Machine-learning estimates, not calculations

Co(0001)/S-terminated Ti2SC(0001) / ML-estimated r2SCAN+rVV10 (remark: this method has passed no lab check, and failed one on pairs that react) / W_sep: 2.09 J m⁻²